Surrogate-model predictions

With ML-estimated HSE06, we obtain for Se on C's site next to interstitial Cl in cubic diamond (C) a complex binding energy with E_F at the conduction band's bottom of 1.78 eV. Calculations on substitutional La on the B site with La on the B sublattice as its nearest neighbour in bulk hexagonal BN with ML-HSE06 yield a pair binding energy at total charge 0 of 0.71 eV. With estimated HSE06, we obtain for F on O's site next to La on Al's site in θ-Al2O3 a stabilization energy of the pair in F_O(+1) + La_Al(+1) → F_O–La_Al(+2) of 0.12 eV. With surrogate HSE06, we obtain for the 1NN complex of B on the Si sublattice with an interstitial Cu atom in α-quartz SiO2 a binding energy (positive if they attract) (Fermi level at the conduction band's bottom) of -0.35 eV. With estimated HSE06, we obtain for the Se_S-Fe_i complex in bulk 2H-MoS2 an energy released by the reaction Se_S(0) + Fe_i(+2) → Se_S–Fe_i(+2) of -0.03 eV. Calculations on Mg on Ga's site next to interstitial N in beta-Ga2O3 (space group C2/m) with ML-estimated HSE06 yield a binding energy associated with Mg_Ga(-1) + N_i(0) → Mg_Ga–N_i(-1) of 0.2 eV. Calculations on one Sn atom in place of a host Ga atom directly beside In at a site normally held by Ga in zinc-blende GaAs with ML-estimated HSE06 yield a binding energy for all-neutral constituents of -0.02 eV. Calculations on the Na_Al-V_N complex in wurtzite AlN with estimated HSE06 yield a charge-neutral pair binding energy of 6.09 eV. With ML-HSE06, we obtain for one K atom in place of a host In atom directly beside Cd at a site normally held by In in zinc-blende InP a binding energy of the neutral pair of 0.52 eV. With ML-estimated HSE06, we obtain for a vanadium interstitial defect adjacent to a Cu interstitial defect in baddeleyite-type HfO2 a binding energy for Cu(i)[2+] + vanadium(i)[3+] ⇌ (Cu(i)-vanadium(i))[5+] (energy cost of separating the pair) of -1.02 eV. With estimated HSE06, we obtain for C on Si's site next to interstitial Cu in 3C-SiC (space group F-43m) a pair binding energy at total charge +1 of 0.77 eV. Calculations on a complex of Be on the In site and Ta substituting for In in bixbyite In2O3 with surrogate HSE06 yield a neutral binding energy of 2.48 eV.